Machine-learning estimates, not calculations

ML-estimated r²SCAN+rVV10 run on Fm-3m Ag(100) covered by Pm-3m ThRh3(100) finished: work of separation = 3.6 J/m^2
ML-estimated r²SCAN+rVV10 run on R-3 Y6WO12(01-12) covered by P2_13 RhSi(110) (remark: this method failed a lab check: work of separation) finished: work of separation = 1.9 J/m^2